## Mo6AgTe6 bilayer
ML-r²SCAN+rVV10 results
remark: this method failed a lab check
work of separation: 0.35 J/m²

## Cd3O2Se (space group Cc), (010) facet, from the bulk band edges
ML-HSE results
ionization energy: 6.4 eV

## CdSb2Se2O2 (space group P-1), (010) facet
ML-r²SCAN+D4 results
ionization energy: 5.6 eV

## PbS2 (space group I41/amd)
ML-r²SCAN results
hole mass: 0.4 m_e

## CsBr·H2O (space group Pmma)
ML-r²SCAN+rVV10 results
mean electron effective mass: 0.4 m_e

## Sn2GeF6 (space group P-1)
ML-HSE results
electronic permittivity: 3.1

## As-Te-Ga-Ge glass (25 at.% Te, 19 at.% Ga and 14 at.% Ge, balance As)
ML-r²SCAN+D3 results
remark: a learned potential made the glass
formation energy: -0.1 eV/atom

## Zr3MoC4 (space group Cmmm), (021) facet
ML-r²SCAN results
work function: 3.4 eV